Estimates from a network trained on simulations (not simulated directly)

Crystal; Method; Remark; Work of separation [J/m²]
tetragonal Zn3P2(101) on β-Ta2N(10-10); ML-r2SCAN+rVV10; this method failed a lab check; 2.62